As for Mn4LaSb12, its ML-estimated elastic constant C11 is 154 GPa.